Surrogate-model predictions

## orthorhombic Pd₂B(101) on top of rhombohedral Al₄C₃(0001)
ML-r2SCAN+rVV10 results
remark: this method failed a lab check: work of separation
work of separation: 1.6 J/m²

## B2 HoRh(100) on top of cubic YMg(110)
ML-r2SCAN+rVV10 results
work of separation: 3.3 J/m²

## hexagonal PtSn(10-10) on top of orthorhombic VB(111)
ML-r2SCAN+rVV10 results
work of separation: 2.2 J/m²

## Ni(111) on MgO(001) (rock salt structure)
ML-r2SCAN+rVV10 results
remark: this method failed a lab check: a work of adhesion's change between two substrates
work of separation: 1.1 J/m²